- single-layer BiOBr on a Ta(111) electrode: ML-r2SCAN+rVV10 ideal work of separation (unrelaxed) 0.83 J m⁻²